Approximate values from a learned model for known or invented materials (not simulated directly):

[ML-r²SCAN with HSE06 band edges] neodymium gallate (NdGaO3) (#167), interstitial H (H_i), in the growth that favours it most (remark: further charges may be stable): defect formation energy at mid-gap = 1.48 eV
[ML-r²SCAN with HSE06 band edges] InSbO4 (P21/c), Se on Sb's site, in the growth that favours it most (remark: further charges may be stable): defect formation energy at mid-gap = 1.57 eV